| Compound | Space group | Theory | Remark | Highest phonon wavenumber at q = 0 (without LO–TO splitting) [cm-1] |
|---|---|---|---|---|
| layered perovskite Ta2SrLi2O7 | Cmcm, #63 | ML-r2SCAN | without LO-TO splitting | 908 |
| ZnMn(BO3)2 | R-3 | ML-r2SCAN | without LO-TO splitting | 1231 |